{"compound": "GdInO6W", "space_group": "Pna2_1", "system": "evaluated at temperature T = 300 K", "method": "ML-r2SCAN meta-GGA", "isotopically pure lattice thermal conductivity [W/(m K)]": 5.1}